Task: estimate the ML-DFT-r2SCAN result for KCaAsO4 (Cmcm, no. 63).
Answer: electron effective mass 0.48 electron masses

Q: What does ML-HSE06 + spin-orbit coupling give for GaAs/AlAs0.75Sb0.25, pseudomorphic on GaP(001) (remark: this method failed a lab check)?
A: The electron barrier from the first layer into the second is -0.57 eV.

Task: estimate the ML-r2SCAN with HSE06's shift result for glassy Hf0.54B0.46OxNy (N/(N+O) = 0.66) (remark: a learned potential made the glass; this method failed a lab check).
Answer: predicted Tauc gap 3.40 eV

Task: estimate the ML-DFT-r2SCAN result for a EuSi2 contact on GaN (0001).
Answer: interface energy 0.80 J/m²

Q: What does ML-r2SCAN+rVV10 with HSE06 band edges give for the LaPO4 (010)–Au (001) interface?
A: The electron barrier is 4.28 eV.

Task: estimate the ML-DFT-r2SCAN result for a film of Nb3Ta on a-HfO2 (remark: a learned potential made the glass).
Answer: unrelaxed work of separation 3.18 J/m²

Q: What does ML-HSEsol give for MgSnAsP (I212121)?
A: The static dielectric constant is 10.8.

Task: estimate the ML-r2SCAN+rVV10 result for glassy SiO2-HfO2-MgO-Al2O3 (37.5 mol% HfO2, 10.4 mol% MgO and 4.2 mol% Al2O3, balance SiO2) (remark: a learned potential made the glass).
Answer: Young's modulus 97 GPa